{"compound": "Cs3Cu3As2", "space_group": "R-3m, No. 166", "system": "(0001)-oriented surface, from the bulk band edges", "method": "ML-HSE", "ionization potential [eV]": 2.30}
{"compound": "ML WSSe (S side down)/Tl(0001)", "method": "ML-r²SCAN+rVV10", "unrelaxed work of adhesion [J/m²]": 0.45}
{"compound": "P63/mmc RhTe(10-11) on Fm-3m ThO2(111)", "method": "ML-r²SCAN+rVV10", "remark": "this method failed a lab check", "work of separation W_sep [J/m²]": 0.68}
{"compound": "BaYMnS4", "space_group": "P-1", "system": "(1-12) surface", "method": "ML-r²SCAN+rVV10", "ionization potential [eV]": 4.94}